Machine-learning estimates, not calculations

Zr(0001) on B-ended ReB2(0001) (rhenium diboride structure) | surrogate r2SCAN+rVV10 (remark: this method has passed no lab check, and failed one on pairs that react) | work of separation W_sep 4.9 J m⁻²
P-3m1 SrZn2P2(0001) on F-43m ZnSe(111)A | surrogate r2SCAN+rVV10 | work of separation W_sep 0.9 J m⁻²
trigonal Ac2O3(0001)/trigonal La2O2S(0001) stack | surrogate r2SCAN+rVV10 | work of separation W_sep 2 J m⁻²
tetragonal BiOF(001)/defect chalcopyrite ZnAl2Se4(001) stack | surrogate r2SCAN+rVV10 | work of separation W_sep 0.6 J m⁻²
Fm-3m Al(100) on P6422 TaSi2(10-11) | surrogate r2SCAN+rVV10 | work of separation W_sep 2.7 J m⁻²
P63/mmc Tc(0001) on F-43m ZnS(100) | surrogate r2SCAN+rVV10 (remark: this method failed a lab check: work of separation) | work of separation W_sep 2.3 J m⁻²
P-3m1 Ta2C(01-11) on Fd-3m ZrMo2(110) | surrogate r2SCAN+rVV10 | work of separation W_sep 4.2 J m⁻²
CsCl-type YbIn(100)/rhombohedral BaSnF6(10-10) stack | surrogate r2SCAN+rVV10 (remark: this method failed a lab check: work of separation) | work of separation W_sep 2.6 J m⁻²